A fitted model's guesses for possibly hypothetical materials

ML-r²SCAN run on melt-quenched amorphous GaAlSrMgOx (Ga:Al:Sr:Mg = 50:37:8:5) (remark: a learned potential made the glass) finished: formation energy = -2.7 eV/atom
ML-r²SCAN run on amorphous Ti62Se38 oxide (remark: a learned potential made the glass) finished: formation energy = -2.3 eV/atom
ML-r²SCAN run on melt-quenched amorphous SiYTaAlOx (Si:Y:Ta:Al = 58:18:16:8) (remark: a learned potential made the glass) finished: formation energy = -3.1 eV/atom
ML-r2SCAN+D3 run on melt-quenched amorphous Si–Sb–Te (10 at.% Si, 34 at.% Sb and 56 at.% Te) (remark: a learned potential made the glass) finished: formation energy = 0.0 eV/atom
ML-r2SCAN+D3 run on amorphous Sb17As8Si3Se72 (remark: a learned potential made the glass) finished: formation energy = -0.1 eV/atom
ML-r²SCAN run on amorphous Sb67Al33 oxide (remark: a learned potential made the glass) finished: formation energy = -2.2 eV/atom
ML-r²SCAN run on melt-quenched amorphous gallium yttrium oxide (Ga₀.₈₃Y₀.₁₇O₁.₅) (remark: a learned potential made the glass) finished: formation energy = -2.5 eV/atom
ML-r2SCAN+D3 run on amorphous Ge15Ga9As17Se32Te27 (remark: a learned potential made the glass) finished: formation energy = -0.1 eV/atom
ML-r²SCAN run on amorphous Al52Ta26Si22 oxide (remark: a learned potential made the glass) finished: formation energy = -3.0 eV/atom
ML-r²SCAN run on melt-quenched amorphous Si-Sc-Al-La-O-N (cation ratio Si:Sc:Al:La = 61:19:12:8, N/(N+O) = 0.21) (remark: a learned potential made the glass) finished: formation energy = -2.7 eV/atom
ML-r2SCAN+D3 run on melt-quenched amorphous As–Sb–Te–S (26 at.% As, 30 at.% Sb, 27 at.% Te and 17 at.% S) (remark: a learned potential made the glass) finished: formation energy = 0.0 eV/atom
ML-r²SCAN run on melt-quenched amorphous TiLaSiOx (Ti:La:Si = 62:33:5) (remark: a learned potential made the glass) finished: formation energy = -3.2 eV/atom
ML-r²SCAN run on amorphous Al54Si41Ta5 oxide (remark: a learned potential made the glass) finished: formation energy = -3.0 eV/atom
ML-r²SCAN run on amorphous Si49La36Al15 oxide (remark: a learned potential made the glass) finished: formation energy = -3.3 eV/atom
ML-r2SCAN+D3 run on melt-quenched amorphous Ge–Sb–Te–S (38 at.% Ge, 14 at.% Sb, 8 at.% Te and 40 at.% S) (remark: a learned potential made the glass) finished: formation energy = -0.1 eV/atom
ML-r2SCAN+D3 run on melt-quenched amorphous Sb–Te–S (33 at.% Sb, 12 at.% Te and 55 at.% S) (remark: a learned potential made the glass) finished: formation energy = -0.1 eV/atom
ML-r²SCAN run on melt-quenched amorphous Si-Ta-O-N (cation ratio Si:Ta = 79:21, N/(N+O) = 0.3) (remark: a learned potential made the glass) finished: formation energy = -2.2 eV/atom
ML-r²SCAN run on melt-quenched amorphous silicon titanium oxide (Si₀.₈₃Ti₀.₁₇O₂) (remark: a learned potential made the glass) finished: formation energy = -2.9 eV/atom
ML-r²SCAN run on melt-quenched amorphous silicon magnesium oxide (Mg/(Si+Mg) = 0.04) (remark: a learned potential made the glass) finished: formation energy = -2.9 eV/atom
ML-r²SCAN run on melt-quenched amorphous Sr-Si-Ta-O-N (cation ratio Sr:Si:Ta = 49:37:14, N/(N+O) = 0.15) (remark: a learned potential made the glass) finished: formation energy = -2.9 eV/atom
ML-r²SCAN run on melt-quenched amorphous Mg-Al-O-N (cation ratio Mg:Al = 59:41, N/(N+O) = 0.21) (remark: a learned potential made the glass) finished: formation energy = -2.5 eV/atom
ML-r2SCAN+D3 run on melt-quenched amorphous Ga–Ge–Te (13 at.% Ga, 43 at.% Ge and 44 at.% Te) (remark: a learned potential made the glass) finished: formation energy = 0.0 eV/atom
ML-r2SCAN+D3 run on melt-quenched amorphous Ge–Si–Te–Se (23 at.% Ge, 7 at.% Si, 51 at.% Te and 19 at.% Se) (remark: a learned potential made the glass) finished: formation energy = 0.0 eV/atom
ML-r2SCAN+D3 run on melt-quenched amorphous Si–Te–Se (17 at.% Si, 28 at.% Te and 55 at.% Se) (remark: a learned potential made the glass) finished: formation energy = -0.1 eV/atom